Estimates from a network trained on simulations for known or invented materials (not simulated directly):

## Cd₃V₂O₈ (space group P1̄, triclinic)
ML-r²SCAN0 results
low-frequency dielectric constant: 11.5

## Bi₄As₂Te₃ (space group P3̄m1, trigonal), Niᵢ
an ML model of the study of a defect (r²SCAN+rVV10, against HSE06's band edges) results
remark: further charges may be stable
defect formation enthalpy at mid-gap EF under the growth conditions most favourable to the defect: 1.05 eV

## CsScHf₃O₈ (space group Cm, monoclinic)
ML-r2SCAN meta-GGA results
optical dielectric constant calculated with r2SCAN: 3.71

## Sn3O (space group R-3c), (0001) surface
ML-r2SCAN meta-GGA results
specific surface energy: 0.26 J m-2

## SmRu₂B₂(011) surface (space group Fddd, orthorhombic)
ML-DFT (PBEsol) results
specific surface energy: 2.19 J m-2

## GePt₁₅Ga₄ (space group P4/mmm, tetragonal)
ML-r2SCAN meta-GGA results
B0: 238 GPa

## Hg₅Cd₃₁Te₂₈Se₈(001) surface (space group P4̄m2, tetragonal)
ML-r²SCAN+rVV10 results
ionization potential (IP): 5.54 eV

## hexagonal C(0001)/monoclinic Ir₄Si₅(001) stack
ML-r²SCAN+rVV10 results
remark: this method failed a lab check
W_sep: 0.38 J m-2